{"compound": "monoclinic Y2Bi2Te7", "space_group": "#4", "method": "ML-r2SCAN", "static dielectric constant": 36}
{"compound": "Bi3S4F", "space_group": "P21/m", "method": "ML-r2SCAN", "static dielectric constant": 60}